{"formula": "film of cubic AlP (110) on cubic SnTe (100), lattice match 4", "xc": "ML-r²SCAN+rVV10", "remark": "this method failed a lab check", "work of separation [J/m^2]": 0.53}
{"formula": "film of cubic ZrN (100) on pyrochlore La2Sn2O7 (100)", "xc": "ML-r²SCAN+rVV10", "remark": "this method failed a lab check", "work of separation [J/m^2]": 2.31}
{"formula": "film of orthorhombic YSi (111) on rock-salt InTe (100)", "xc": "ML-r²SCAN+rVV10", "remark": "this method failed a lab check", "work of separation [J/m^2]": 1.26}
{"formula": "film of cubic CdSe (110) on β-ZrMo2O8 (001), lattice match 2", "xc": "ML-r²SCAN+rVV10", "remark": "this method failed a lab check", "work of separation [J/m^2]": 0.38}
{"formula": "I4/mmm WSi2(001) on P-3m1 PtSe2(0001)", "xc": "ML-r²SCAN+rVV10", "remark": "this method failed a lab check", "work of separation [J/m^2]": 0.99}
{"formula": "film of orthorhombic CaSc2O4 (100) on tetragonal SnO2 (101), lattice match 3", "xc": "ML-r²SCAN+rVV10", "remark": "this method failed a lab check", "work of separation [J/m^2]": 1.39}
{"formula": "Pm-3m YAg(100) on Fm-3m PbS(100)", "xc": "ML-r²SCAN+rVV10", "remark": "this method failed a lab check", "work of separation [J/m^2]": 2.47}
{"formula": "P-3m1 HfTe2(0001) on P4/nmm Bi2OS2(001)", "xc": "ML-r²SCAN+rVV10", "remark": "this method failed a lab check", "work of separation [J/m^2]": 0.34}
{"formula": "film of orthorhombic BaPd (010) on defect chalcopyrite ZnIn2Se4 (100)", "xc": "ML-r²SCAN+rVV10", "remark": "this method failed a lab check", "work of separation [J/m^2]": 1.24}
{"formula": "Fm-3m Rh(100) on Pnma SrV2O6(001)", "xc": "ML-r²SCAN+rVV10", "remark": "this method failed a lab check", "work of separation [J/m^2]": 1.29}
{"formula": "film of orthorhombic AlInN2 (100) [wurtzite (11-20)] on orthorhombic CaTiO3 (010)", "xc": "ML-r²SCAN+rVV10", "remark": "this method failed a lab check", "work of separation [J/m^2]": 3.11}
{"formula": "film of hexagonal Mg (0001) on cubic AlAs (100)", "xc": "ML-r²SCAN+rVV10", "remark": "this method failed a lab check", "work of separation [J/m^2]": 1.29}
{"formula": "film of zinc-blende ZnTe (100) on cubic OsSi (100), lattice match 2", "xc": "ML-r²SCAN+rVV10", "remark": "this method failed a lab check", "work of separation [J/m^2]": 1.84}
{"formula": "P63/mmc Tl(10-10) on F-43m CdTe(110)", "xc": "ML-r²SCAN+rVV10", "remark": "this method failed a lab check", "work of separation [J/m^2]": 0.47}
{"formula": "film of tetragonal Pb2ZrTiO6 (100) [perovskite (110)] on cubic ScAs (100)", "xc": "ML-r²SCAN+rVV10", "remark": "this method failed a lab check", "work of separation [J/m^2]": 1.60}
{"formula": "film of tetragonal MnIr (110) on hexagonal WN (10-10)", "xc": "ML-r²SCAN+rVV10", "remark": "this method failed a lab check", "work of separation [J/m^2]": 3.16}
{"formula": "film of orthorhombic Fe3C (011) on tetragonal HfO2 (100)", "xc": "ML-r²SCAN+rVV10", "remark": "this method failed a lab check", "work of separation [J/m^2]": 2.00}
{"formula": "film of hexagonal Pd2Ge (11-21) on tetragonal NbAs (001)", "xc": "ML-r²SCAN+rVV10", "remark": "this method failed a lab check", "work of separation [J/m^2]": 3.80}
{"formula": "I41/amd Mo2N(001) on Pmc21 AlInN2(010) [wurtzite (10-10)]", "xc": "ML-r²SCAN+rVV10", "remark": "this method failed a lab check", "work of separation [J/m^2]": 2.50}
{"formula": "film of orthorhombic TlAgTe (100) on hexagonal Ti2GaC (0001)", "xc": "ML-r²SCAN+rVV10", "remark": "this method failed a lab check", "work of separation [J/m^2]": 2.66}
{"formula": "film of α-ThSiO4 (100) on cubic PbS (111)", "xc": "ML-r²SCAN+rVV10", "remark": "this method failed a lab check", "work of separation [J/m^2]": 0.43}
{"formula": "film of B27-TiB (101) on fcc Cu (100), lattice match 4", "xc": "ML-r²SCAN+rVV10", "remark": "this method failed a lab check", "work of separation [J/m^2]": 3.75}
{"formula": "Fm-3m Pt(100) on P31c Ge3N4(10-10)", "xc": "ML-r²SCAN+rVV10", "remark": "this method failed a lab check", "work of separation [J/m^2]": 2.75}
{"formula": "film of orthorhombic LaOS (201) on chalcopyrite CuAlTe2 (001)", "xc": "ML-r²SCAN+rVV10", "remark": "this method failed a lab check", "work of separation [J/m^2]": 0.52}
{"formula": "film of tetragonal CuBSe2 (103) on cubic ZrC (100)", "xc": "ML-r²SCAN+rVV10", "remark": "this method failed a lab check", "work of separation [J/m^2]": 1.16}
{"formula": "film of hexagonal MoSe2 (0001) on cubic Ge (110), lattice match 2", "xc": "ML-r²SCAN+rVV10", "remark": "this method failed a lab check", "work of separation [J/m^2]": 0.30}
{"formula": "film of cubic TiW (100) [bcc (100)] on tetragonal Cu2ZnSnSe4 (100)", "xc": "ML-r²SCAN+rVV10", "remark": "this method failed a lab check", "work of separation [J/m^2]": 3.08}
{"formula": "film of orthorhombic BaPd (111) on tetragonal AgYTe2 (001)", "xc": "ML-r²SCAN+rVV10", "remark": "this method failed a lab check", "work of separation [J/m^2]": 1.12}
{"formula": "film of hexagonal WC (10-10) on hexagonal WS2 (0001)", "xc": "ML-r²SCAN+rVV10", "remark": "this method failed a lab check", "work of separation [J/m^2]": 0.38}
{"formula": "film of tetragonal ZrH2 (101) on tetragonal Ba2CaWO6 (101)", "xc": "ML-r²SCAN+rVV10", "remark": "this method failed a lab check", "work of separation [J/m^2]": 0.85}
{"formula": "film of C15 MgCu2 (110) on hexagonal WSe2 (0001)", "xc": "ML-r²SCAN+rVV10", "remark": "this method failed a lab check", "work of separation [J/m^2]": 0.75}
{"formula": "film of cubic TaN (100) on monoclinic Ta2Te3 (20-1), lattice match 2", "xc": "ML-r²SCAN+rVV10", "remark": "this method failed a lab check", "work of separation [J/m^2]": 1.04}